{"formula": "Cu3BiTeO7", "sg": "#4", "xc": "ML-HSE06+D3", "formation energy [eV atom⁻¹]": -0.91}
{"formula": "ZnGaPO", "sg": "#14", "xc": "ML-r²SCAN+rVV10", "effective hole mass [mₑ]": 0.52}
{"formula": "Sr3Ca3Zn2Si4", "sg": "#221", "xc": "ML-r²SCAN", "electron-phonon resistivity at 300 K [uOhm cm]": 92}
{"formula": "orthorhombic V2B3(010) on top of trigonal AgScSe2(10-14)", "xc": "ML-r²SCAN+rVV10", "remark": "this method failed a lab check", "separation work [J m-2]": 2.33}
{"formula": "Gd6AuSe2I6Cl9", "sg": "#2", "xc": "ML-DD-r²SCANH with spin-orbit coupling", "estimated VBM–CBM gap [eV]": 3.82}
{"formula": "CaZrGeO5", "sg": "#2", "case": "H interstitial, in the growth that favours it most", "xc": "ML-r²SCAN with HSE06 band edges", "remark": "further charges may be stable", "defect formation energy at mid-gap [eV]": 0.40}
{"formula": "ThGe3Te2", "sg": "R3m", "xc": "ML-r²SCAN+rVV10", "G [GPa]": 18.6}
{"formula": "Ba4Cu2O7", "sg": "Cmmm", "xc": "ML-r²SCAN", "G [GPa]": 41.9}
{"formula": "TiAu2Zn", "sg": "#225", "xc": "ML-r²SCAN", "plasma energy [eV]": 4.76}
{"formula": "lithium metasilicate-structured lithium metasilicate (100) covered by platinum(001)", "xc": "ML-r²SCAN+rVV10 with HSE06 band edges", "Schottky barrier to the conduction band [eV]": 3.98}
{"formula": "Ga2HfTaN5", "sg": "#29", "xc": "ML-r²SCAN", "formation energy [eV atom⁻¹]": -1.06}
{"formula": "Fr3Sr2Ni2MoF16", "sg": "#2", "xc": "ML-r²SCAN+U and HSE06", "ε_∞": 2.35}